{"compound": "Ag2Cu3Cl8", "space_group": "P-1", "method": "ML-GW (G₀W₀@r²SCAN)", "estimated band gap [eV]": 1.67}
{"compound": "Ga2Co2Sn2C", "space_group": "C2/m", "method": "ML-HSE06", "estimated band gap [eV]": 0.00}
{"compound": "orthorhombic BaIn2Ni", "space_group": "#47", "method": "ML-HSE06", "estimated band gap [eV]": 0.00}
{"compound": "monoclinic Li4CrO5", "space_group": "#15", "method": "ML-HSE06", "estimated band gap [eV]": 2.44}
{"compound": "orthorhombic CuBiTe3", "space_group": "#36", "method": "ML-HSE06", "estimated band gap [eV]": 0.00}
{"compound": "trigonal Ba2GeTe3", "space_group": "#164", "method": "ML-HSE06", "estimated band gap [eV]": 1.99}
{"compound": "tetragonal CaMg2In18Ge15", "space_group": "#115", "method": "ML-HSE06", "estimated band gap [eV]": 0.00}
{"compound": "orthorhombic K2Fe2TiO6", "space_group": "#20", "method": "ML-GW (G₀W₀@r²SCAN)", "estimated band gap [eV]": 4.34}